These notes report only estimates from a machine-learned model of what the named methods would give, not calculations or measurements. Some random noise has been added.

Applied to the ScPd3/Si(111) heterointerface hosting a single Na interstitial (remark: an idealized interface), estimated r2SCAN gives the interfacial segregation energy (energy at the preferred interface site, taking the semiconductor interior as zero) as -2.6 eV.
With the estimated r2SCAN+rVV10 functional, the work of adhesion (energy per area to part the interface into relaxed surfaces, leaving the impurity where the energy is lower) for rock salt-type TiN(001) coated with Pd(111), with a sheet density of 3.4e14 S atoms per cm² at the boundary (remark: this method has passed no lab check, and failed one on pairs that react) works out to 2.0 J/m².
For the Cr interstitial at the junction of PtSn2 (relaxed from COD 1539835) and Si(001) (remark: an idealized interface), we find the estimated r2SCAN bulk-to-interface transfer energy (dopant energy at the best interface site minus that in the semiconductor) to be -1.7 eV.
For an interstitial Mn atom at the interface that Ge(111) forms with TiSi (FeB type) (remark: an idealized interface), estimated r2SCAN gives the segregation energy (minimum dopant energy over interface sites minus its energy within the semiconductor) as -3.0 eV.
With the estimated r2SCAN functional, the interface segregation energy for an interface between Tl and SiGe(110) containing the P_Si substitutional defect (remark: an idealized interface) works out to -1.47 eV.
The impurity-modified work of separation obtained with estimated r2SCAN+rVV10 for a film of In(101) on tetragonal zirconia-type ZrO2(101) with 5.3e14 S atoms per square centimetre at the interface (remark: this method failed a lab check: a work of adhesion's change between two substrates) is 0.6 J/m².
The value we adopt for the estimated r2SCAN segregation energy (negative when the best interface site is more stable than a site inside the semiconductor) of Ag at an interstitial site at the junction of ReSi and SiGe(001) (remark: an idealized interface) is -2.12 eV.
